Properties predicted by machine learning for possibly hypothetical materials (not calculations).

Ga in P63/mmc, dilute Au solute by ML-DFT-r2SCAN -> solution enthalpy referenced to the pure solute element 0.03 eV
Ti(0001) on LiGaO2(010) (β-NaFeO2 structure) by ML-r²SCAN+rVV10 (remark: this method failed a lab check) -> interfacial work of separation 3.23 J m-2
KCa2 in P6_3/mmc, no. 194 by ML-DFT-r2SCAN -> room-temperature resistivity 20.1 micro-ohm cm
K18PdTa17O36 in P1, no. 1 by ML-DFT-r2SCAN -> incompressibility 104 GPa
film of RuAl(110) on Sb2O3(100) by ML-r²SCAN+rVV10 with HSE06 band edges -> n-SBH 1.22 eV
Na2Li14HfTa7Hg8Se32 in P1, no. 1 by ML-DFT-HSE06 -> estimated Eg 0.77 eV
non-crystalline Si24Sr16O52.2N7.8 by ML-DFT-HSE06 (remark: a learned potential made the glass) -> estimated bandgap with tail states 4.51 eV
(AgH4)2Co[Ac6O7(OH)6]2·4H2O in P-1, no. 2 by ML-r²SCAN+U+rVV10 -> heat of formation -2.11 eV atom⁻¹
Zr–ZnO(000-1) interface by ML-r²SCAN with HSE06 band edges (remark: this method failed a lab check) -> n-SBH -0.12 eV
MgBeSi2P4 in I-4, no. 82, Al-for-Si substitution by an ML model of the study of a defect (r²SCAN, against HSE06's band edges, with one trapped carrier's self-interaction removed) (remark: further charges may be stable) -> defect formation energy at mid-gap under the most favorable growth conditions 0.54 eV
a-TaO2.14N0.24 deposited on Si by ML-r²SCAN with hybrid band edges (remark: a learned potential made the glass; this method failed a lab check) -> band offset CBM(Ta1O2.14N0.24) − CBM(Si) 0.48 eV
Ca3Ga2N4 in Ia-3, no. 206 by ML-DFT-r2SCAN -> high-frequency dielectric constant ε∞ 5.68
KAcTiS4 in P2_1/m, no. 11 by ML-r²SCAN+rVV10 -> valence-band hole effective mass 1.20 mₑ
amorphous In10Ge90 by ML-r²SCAN+rVV10 (remark: a learned potential made the glass) -> mass density 5.57 g/cm3
P63/mmc MgMoN2(0001) on Fm-3m TiC(100), fit 2 by ML-r²SCAN+rVV10 (remark: this method failed a lab check) -> interfacial work of separation 1.97 J m-2
film of Mo5Si3(100) [I4/mcm] on RuIn3(001) [P4_2/mnm] by ML-r²SCAN+rVV10 (remark: this method failed a lab check) -> interfacial work of separation 3.08 J m-2